A fitted model's guesses (not first-principles results)

CuIn₂Se₃S (P1) | ML-r2SCAN meta-GGA | resistivity at 300 K 72 μΩ cm
CaIn₅ (P6/mmm) | ML-r2SCAN meta-GGA | resistivity at 300 K 29.9 μΩ cm
PrMnSn (Pnma) | ML-r2SCAN meta-GGA | resistivity at 300 K 128 μΩ cm
LaPdGe (I4₁md) | ML-r2SCAN meta-GGA | resistivity at 300 K 113 μΩ cm